## Ti4TaN6 [C2/m, monoclinic], neutral N vacancy (VN), N-rich
ML-r2SCAN results
E_form: 2.89 eV

## Rb2Na4Zn3SnGe2S12 [P-1, triclinic], neutral Ge vacancy (VGe), Ge-rich
ML-r²SCAN+rVV10 results
E_form: 2.95 eV

## BaTi2O4 [Cm, monoclinic], neutral O vacancy (VO), O-rich
ML-r2SCAN results
E_form: 6.12 eV

## Ga2Cu2O5 [Pnma, orthorhombic], neutral Ga vacancy (VGa), Ga-rich
ML-r2SCAN results
E_form: 6.76 eV

## AuBe2H6 [R-3, rhombohedral], neutral Au vacancy (VAu), Au-rich
ML-r²SCANh results
E_form: 0.88 eV

## Ag2Cr3TaS8 [P1], neutral S vacancy, S-rich
ML-r²SCAN+rVV10 results
E_form: 2.24 eV

## ZrAgPd [F-43m, cubic], neutral Pd vacancy (VPd), Pd-rich
ML-r2SCAN results
E_form: 2.16 eV

## CmHf6N9 [R-3, rhombohedral], neutral N vacancy (VN), N-rich
ML-r2SCAN results
E_form: 4.37 eV

## LaPtNbO6 [P21/m, monoclinic], neutral O vacancy (VO), O-rich
ML-r2SCAN results
E_form: 2.33 eV

## MgRh3Te6 [P-31m, trigonal], neutral Mg vacancy (VMg), Mg-rich
ML-r2SCAN results
E_form: 1.91 eV

## ZnAl2GeN4 [I-42m, tetragonal], neutral N vacancy (VN), N-rich
ML-r2SCAN results
E_form: 4.76 eV

## BaLaAgS3 [C2/m, monoclinic], neutral S vacancy (VS), S-rich
ML-r²SCANh results
E_form: 2.84 eV

## ZrBaTe [P4/nmm, tetragonal], neutral Te vacancy (VTe), Te-rich
ML-r2SCAN results
E_form: 4.46 eV

## Na2GdCl5 [Pnma, orthorhombic], neutral Gd vacancy (VGd), Gd-rich
ML-r2SCAN results
E_form: 12.65 eV

## SrLaYScO5Cl [Pcca, orthorhombic], neutral O vacancy (VO), O-rich
ML-r2SCAN results
E_form: 6.77 eV

## Tl2InTaS5 [I4/m, tetragonal], neutral S vacancy (VS), S-rich
ML-r²SCAN+rVV10 results
E_form: 1.77 eV

## MgTiN2 [R3m, rhombohedral], neutral N vacancy (VN), N-rich
ML-r2SCAN results
E_form: 2.23 eV

## AuAsS4 [I-4, tetragonal], neutral As vacancy (VAs), As-rich
ML-r²SCAN+rVV10 results
E_form: 1.84 eV

## Mg3PdCu5 [P-62m], neutral Mg vacancy, Mg-rich
ML-r2SCAN results
E_form: 1.58 eV

## BiSc2Te2 [R-3m, rhombohedral], neutral Sc vacancy (VSc), Sc-rich
ML-r2SCAN results
E_form: 3.44 eV

## Bi2Sn4Se7 [C2/m, monoclinic], neutral Bi vacancy (VBi), Bi-rich
ML-r²SCAN+rVV10 results
E_form: 0.63 eV

## Ba2AuGe [Amm2, orthorhombic], neutral Au vacancy (VAu), Au-rich
ML-r2SCAN results
E_form: 1.40 eV

## MgMoZn2 [I4/mmm, tetragonal], neutral Zn vacancy (VZn), Zn-rich
ML-r2SCAN results
E_form: 1.49 eV

## KW7N12 [P-31m, trigonal], neutral N vacancy (VN), N-rich
ML-r2SCAN results
E_form: 1.19 eV

## LaRh3P2 [Imma, orthorhombic], neutral La vacancy (VLa), La-rich
ML-r2SCAN results
E_form: 4.11 eV

## Sr2Al2GeO7 [P21, monoclinic], neutral Sr vacancy (VSr), Sr-rich
ML-r2SCAN results
E_form: 10.77 eV

## CsNdMgTe3 [Cmcm], neutral Cs vacancy, Cs-rich
ML-r2SCAN results
E_form: 3.79 eV

## La2AlGe2 [Amm2], neutral La vacancy, La-rich
ML-r2SCAN results
E_form: 3.36 eV

## NiPd [P4/mmm, tetragonal], neutral Ni vacancy (VNi), Ni-rich
ML-r2SCAN results
E_form: 0.99 eV

## CsLiO [Pnma, orthorhombic], neutral O vacancy (VO), O-rich
ML-r2SCAN results
E_form: 5.52 eV

## (VO)2(TeO3)3 [P21/c, monoclinic], neutral vanadium vacancy (Vac_V), V-rich
ML-r2SCAN results
E_form: 11.55 eV

## V2Ni5Ir [Pbam], neutral Ni vacancy, Ni-rich
ML-r²SCAN+rVV10 results
E_form: 1.85 eV